# Estimates from a network trained on simulations for real and hypothetical materials (not calculations)

Ba<sub>2</sub>Pt<sub>6</sub>CaAs [Amm2] / ML-r2SCAN / density: 12 g/cm³
YAl<sub>3</sub>N<sub>4</sub> [Cm], Mg at the Y position (Mg<sub>Y</sub>) / ML-DD-RSH-CAM (remark: further charges may be stable) / transition level below conduction band (+1/0): 3.3 eV